hexagonal zinc(0001)/α-CaF2(110) by ML-r2SCAN+rVV10 (remark: this method failed a lab check) -> work per unit area to separate the interface into two free surfaces 0.41 J m⁻²
cubic potassium bromide (100)/tetragonal germanium dioxide (110) by ML-r2SCAN+rVV10 (remark: this method failed a lab check) -> work per unit area to separate the interface into two free surfaces 0.44 J m⁻²
glassy Ag0.34H0.34N0.25O0.07 (ρ = 2.465 g/cm³) by ML-r2SCAN+rVV10 (remark: a learned potential made the glass) -> Young's modulus 101 GPa
a-Dy2Zn2O5 on a 4H-SiC substrate by ML-r2SCAN with hybrid band edges (remark: a learned potential made the glass; this method failed a lab check; 4f levels left out) -> conduction band lineup (Dy2Zn2O5 measured from 4H-SiC) -0.93 eV
AlNb electrode on a-ZrO2 by ML-r²SCAN (remark: a learned potential made the glass) -> unrelaxed work of separation 2.30 J m⁻²
tetragonal copper gallium sulfide (101) with a NaCl-type potassium iodide (100) overlayer by ML-r2SCAN+rVV10 with HSE06 band edges -> valence band lineup (KI measured from CuGaS2) -1.24 eV
Zr3Ir in contact with β-Ga2O3(010) by ML-r2SCAN with HSE06 band edges (remark: this method failed a lab check) -> n-type Schottky barrier height 0.10 eV
N4 Sr5 (Cmce), substitutional oxygen impurity at the nitrogen site (O_N) by ML-HSE (remark: further charges may be stable) -> (+/0) CTL above the VBM 1.30 eV
Cu1 Ge1 Se7 Tb3 (Cc) by ML-HSE06 with spin-orbit coupling where it matters, over all directions -> electron effective mass 0.53 m_0
Ba1 La3 Mn2 O12 Sr1 Zn2 (P-6m2) by ML-r2SCAN+U -> formation energy from the elements -2.82 eV atom⁻¹
RaSnO3 (R3m) by ML-r²SCAN -> high-frequency dielectric constant ε_∞ (r2SCAN) 4.45
Pnma GeSe(100) on I4/mmm OsAl2(110) by ML-r2SCAN+rVV10 with HSE06 band edges -> valence band lineup (GeSe measured from OsAl2) -0.54 eV